Estimates, from a fitted model

# ML-estimated Young modulus [GPa]; ML-estimated bulk modulus [GPa]; ML-estimated modulus of rigidity [GPa]
intermetallic TiMoNb: 150, 179, 55
ErPPd: 160, 130, 61
neodymium titanium sulfide (Nd2Ti2S7): 90, 80, 37.2
hafnium aluminum carbide (Hf3AlC): 230, 143, 96
Pt0.65V0.35C [Fm-3m]: 210, 225, 81
OS14Sc10: 100, 83, 40.9
TaGa2: 190, 130, 75
TiNiPd: 170, 170, 61
lanthanum strontium germanide (La0.89Sr0.11Ge6): 100, 71, 37.7
Ba3Zr2Hg3O10: 100, 93, 36.6
Mn5Mo3: 230, 176, 89
cadmium titanium nickel antimonide (CdTiNi2Sb2): 120, 99, 46.3
TbTe2.5Fe0.5: 65, 56, 25.8
MgTi1.4Si0.6O5: 210, 147, 73
intermetallic Cu3Au0.7Pt0.3: 140, 160, 50.1
silver hydride [Fm-3m]: 53, 57, 19.1
RhBiO3: 160, 164, 62
RuCr2: 250, 235, 93
Er2O21Pr2Si6Yb2: 180, 142, 63
ytterbium telluride (YbTe2): 56, 53, 21.5
Ti0.65Ta0.11V0.24C0.98O0.02 [Fm-3m]: 470, 259, 198
Ni3.3Sn0.7N0.86: 160, 180, 61
gadolinium tantalum oxide (Gd3TaO7) [Cmcm]: 200, 144, 81
AuBe5-type HfNi5: 240, 197, 87